Estimates from a network trained on simulations

[ML-HSE06] Pr₂CrTa₂O₈ in #15 (remark: 4f levels left out): predicted band gap E_g = 2.28 eV
[ML-r²SCAN with hybrid band edges] Hf₀.₅Dy₀.₅O₁.₂₇N₀.₃₂/Ge heterojunction (remark: a learned potential made the glass; this method failed a lab check; 4f levels left out): conduction band offset (Hf₀.₅Dy₀.₅O₁.₂₇N₀.₃₂ relative to Ge) = 2.27 eV
[ML-r²SCAN+rVV10] Cd₄HgSe₅ in #82, temperature: 300: lattice contribution to the thermal conductivity at room temperature (directional average, single isotope per element, r2SCAN + BTE) = 1.26 W m⁻¹ K⁻¹
[ML-r²SCAN+rVV10] glassy Te-doped Ta₂O₅ (24 cation % Te) (remark: a learned potential made the glass): Young's modulus = 80 GPa
[ML-r²SCAN] Ni in #194, dilute limit of Au doping: impurity solution energy relative to its pure element = 0.80 eV
[ML-r²SCAN+rVV10] K(110) in contact with TaN-terminated TaN(0001) (ε-TaN type) (remark: this method failed a lab check): W_sep = 1.45 J/m2
[ML-r²SCAN+rVV10] CsK2InCl4 in P2/m: predicted band gap E_g = 3.65 eV
[ML-r²SCAN, quasi-harmonic to first order] Y₃TiFe₃Ni₂₄ in #25: α_V/3 at room temperature (r2SCAN) = 10.7 ×10⁻⁶ K⁻¹
[an ML model of an optimally tuned hybrid with spin-orbit coupling] Zr₃TiO₈ in #121: predicted band gap E_g = 5.56 eV
[an ML model of a learned potential] glassy Si₁₉.₈Mg₁₂.₆Y₉.₇O₄₀.₆N₁₇.₄: density (d) = 3.49 g cm⁻³
[an ML model of a learned potential] glassy Si₃₄.₂La₂.₆O₄₄.₉N₁₈.₃: density (d) = 2.84 g cm⁻³
[ML-r²SCAN+rVV10] amorphous Mo64Si36 oxide (remark: a learned potential made the glass): Young's modulus = 43.7 GPa
[ML-HSE06] BaAg₂S₂ in #141: high-frequency dielectric constant = 5.14
[ML-r²SCAN+D4] Tl₂Ca₄Te₅ in #164, (10-12) slab: ionization energy = 4.36 eV
[ML-r²SCAN] Ba₂VN₃ in #2 (remark: without LO-TO splitting): highest optical phonon frequency at Γ = 882 cm⁻¹
[ML-r²SCAN] YMgZnAl in #216, Al–Zn exchange defect, charge: 0: swap energy ΔE_swap for two nearby atoms = 0.08 eV
[ML-r²SCAN+rVV10] Ba2Sr2Sb3 in C2/m: effective mass of a hole (m*_h) = 1.25 m_0
[ML-r²SCAN+rVV10] Ru₂InSb₅ in #31, (011) slab: work function φ = 4.56 eV
[ML-r²SCAN+U and HSE06] MnSnTeO6 in P-31c: high-frequency dielectric constant = 3.70
[ML-r²SCAN] LaNiIO₆ in #2: static dielectric constant = 12.7
[ML-HSE06] CsNa₇Co₂O₆ in #12: predicted band gap E_g = 2.86 eV
[ML-r²SCAN+rVV10 with HSE06 band edges] Mg2TeSe in P3m1, Eu on Mg's site (remark: further charges may be stable): (0/+) donor level above the valence band = 0.59 eV
[ML-HSE06] SrPb₃S₄ in #65: predicted band gap E_g = 1.20 eV
[ML-r²SCAN, without spin-orbit coupling, over all directions] pyrochlore Lu₂Sn₂O₇: m_e* = 0.33 m_0